Rough figures, taken from calculations and perturbed at random

| formula | space group | case | method | remark | result |
|---|---|---|---|---|---|
| zinc-blende InP | F-43m | S(P)-N(P) pair | approximate DFT-HSE06 | - | association energy for N(P)[0] + S(P)[+1] → (N(P)–S(P))[+1] (positive = bound) 0.19 eV |
| sapphire (Al2O3) | - | N(O)-C(Al) pair | approximate DFT-HSE06 | C_Al–N_O(-4) has rearranged away from the named sites; C_Al–N_O(-4) may not be converged; the host may rearrange around C_Al–N_O(-4) | (-3/-4) defect level below the bottom of the conduction band 0.67 eV |
| 2H-WSe2 | P6_3/mmc | V(W)-Mo(W) pair | approximate DFT-HSE06 | - | association energy for neutral pair from neutral constituents (positive = bound) 0.23 eV |
| rutile SnO2 | P4_2/mnm | N(O)-Al(Sn) pair | approximate DFT-HSE06 | Al_Sn–N_O(+3) has rearranged away from the named sites | (+4/+3) defect level above the top of the valence band 1.33 eV |
| monoclinic ordered Hf0.5Zr0.5O2 | Pc | Y(Zr)-Sc(Hf) pair, an ordered alloy | approximate DFT-HSE06 | - | (0/-2) defect level above the top of the valence band 1.48 eV |
| cubic ZnSe | F-43m | V(Se)-mediated N(Se) diffusion, zinc-blende, charge state +1 | approximate DFT-r2SCAN | - | ΔE_m for 3D migration 3.2 eV |
| monoclinic ZrO2 | P2_1/c | La(Zr)-C(O) pair | approximate DFT-HSE06 | the host may rearrange around C_O(+4) | association energy for C(O)[+4] + La(Zr)[-1] → (C(O)–La(Zr))[+3] (positive = bound) 1.31 eV |
| 2H-MoS2 | P63/mmc | Se on S's site next to a vacancy of Mo | approximate DFT-HSE06 | - | association energy for Se(S)[0] + V(Mo)[-1] → (Se(S)–V(Mo))[-1] (positive = bound) 0.07 eV |
| monoclinic HfO2 | P2_1/c | V(Hf)-mediated Sr(Hf) diffusion, monoclinic, charge state -6 | approximate DFT-r2SCAN | The guest and the vacancy have formal charges of one sign, so they may repel, and be kept together only by the definition | migration barrier within the (1 0 0) plane 3.05 eV |
| tetragonal SrTiO3 | I4/mcm | arsenic interstitial migration, tetragonal, charge state +3 | approximate DFT-r2SCAN | At the highest saddle the closed shell isn't the lowest electronic state | ΔE_m for 3D migration 1.74 eV |
| 3C-SiC | F-43m | C on Si's site next to a vacancy of Si | approximate DFT-HSE06 | C_Si–v_Si can rearrange into a lower defect; v_Si can rearrange into a lower defect | association energy for C(Si)[0] + V(Si)[-1] → (C(Si)–V(Si))[-1] (positive = bound) 0.02 eV |
| hexagonal Ti | P6_3/mmc | V(Ti)-mediated W(Ti) diffusion, hcp | approximate DFT-r2SCAN | - | migration barrier within the (0 0 1) plane 0.88 eV |